Predictions of a model fitted to DFT for materials that may not exist (not simulated directly).

Crystal & Space group & Method & Vibrational Helmholtz free energy at 200 K [meV/atom] \\
\hline
orthorhombic EuAl2S4 & Cccm, No. 66 & ML-DFT (r2SCAN) & 27.9 \\